Surrogate-model predictions for known or invented materials.

* Mg2HfPd2Ag (P4/mmm, #123): ML-r²SCAN plasma energy in r2SCAN 5.71 eV
* La4AgN (Pmmn, #59): ML-r²SCAN plasma frequency 2.45 eV
* CaYIn5CoSi2 (R3m, #160): ML-r²SCAN plasma frequency 3.28 eV
* YHfLa (Pmmn, #59): ML-r²SCAN plasma frequency 2.86 eV
* Cr4SnZnN2 (P-6m2): ML-r²SCAN plasma frequency 2.24 eV
* Nb5Zr3 (P4/mmm, #123): ML-r²SCAN plasma frequency 5.70 eV
* Hf4MnSiC2 (P-6m2): ML-r²SCAN plasma frequency 2.84 eV
* LaYAgZn (P4mm, #99): ML-r²SCAN plasma frequency 3.73 eV
* CaMgSn2 (P4/mmm, #123): ML-r²SCAN plasma frequency 7.04 eV
* Sc3HfTa2N6 (Pmmn, #59): ML-r²SCAN plasma frequency 3.84 eV
* La2Zn3Ga5 (P-4m2, #115): ML-r²SCAN plasma frequency 3.99 eV
* Hf3FN2 (P-421m, #113): ML-r²SCAN plasma frequency 3.79 eV
* Ca4TiTa3Al8 (P-43m): ML-r²SCAN plasma frequency 2.80 eV
* Hf8Sn3Pd4Au2 (Pm, #6): ML-r²SCAN plasma frequency 2.33 eV
* Ba2Ca8Mg (P4/mmm, #123): ML-r²SCAN plasma frequency 2.03 eV
* MgNb4V2CrMo2 (P63/mmc, #194): ML-r²SCAN plasma frequency 2.71 eV
* Cr6In4TePd28 (P4/mmm, #123): ML-r²SCAN plasma frequency 2.76 eV
* Ni9Al4Si12 (F-43m, #216): ML-r²SCAN plasma frequency 3.89 eV
* Sr2Au3Sn4Ge (P3m1, #156): ML-r²SCAN plasma frequency 3.90 eV
* CrPd2 (P4/mmm): ML-r²SCAN plasma frequency 4.07 eV
* MnAl6CrBIr6Rh6 (Pmm2): ML-r²SCAN plasma frequency 2.92 eV
* V2Cr3Si (P63/mmc, #194): ML-r²SCAN plasma frequency 2.93 eV
* Fe6SnGe (I-4, #82): ML-r²SCAN plasma frequency 4.36 eV
* Ca2IrZn6 (P-3m1, #164): ML-r²SCAN plasma frequency 4.41 eV